Estimates from a network trained on simulations for known or invented materials (not first-principles results).

formula & functional & remark & work of separation W_sep [J m-2] \\
\hline
AgMg(110) on ZnF2(100) (rutile structure) & ML-r2SCAN+rVV10 & this method failed a lab check & 1.30 \\
Ta2C(0001) covered by Pb(001) & ML-r2SCAN+rVV10 & this method failed a lab check & 2.50 \\
TiN(001) on LaAlO3(10−14) (rhombohedral perovskite structure) & ML-r2SCAN+rVV10 & this method failed a lab check & 1.11 \\
AlN(10−10) covered by Co(0001) & ML-r2SCAN+rVV10 & this method failed a lab check & 2.43 \\
Mo(110) on V-ended VB2(0001) (aluminium diboride structure) & ML-r2SCAN+rVV10 & this method failed a lab check & 5.78 \\
LiYF4(101) covered by V(110) & ML-r2SCAN+rVV10 & this method failed a lab check & 0.77 \\
IrSi(011) covered by Cu(001) & ML-r2SCAN+rVV10 & this method failed a lab check & 3.15 \\
Si-terminated CoSi(111) covered by Ni(001) & ML-r2SCAN+rVV10 & this method failed a lab check & 4.23 \\
LaInO3(100) covered by Pb(001) & ML-r2SCAN+rVV10 & this method failed a lab check & 0.65 \\
CaZrO3(001) covered by Ru(0001) & ML-r2SCAN+rVV10 & this method failed a lab check & 1.63 \\
K(110) on V-ended SrVO3(001) (cubic perovskite structure) & ML-r2SCAN+rVV10 & this method failed a lab check & 1.30 \\
graphite-structured C(0001) covered by CuZn(110) & ML-r2SCAN+rVV10 & this method failed a lab check & 0.38 \\